Machine-learning estimates, not calculations

Within ML-HSE06, S on C's site next to interstitial Cu in 3C-SiC (F-43m) (remark: shallow levels aren't counted) is found to have an E_c − ε(+/3+) of 1.1 eV.
Ba at the Hf position adjacent to a Cr interstitial defect in m-hafnia was studied in estimated HSE06 (remark: shallow levels aren't counted), where its E_c − ε(-/0) equals 2.34 eV.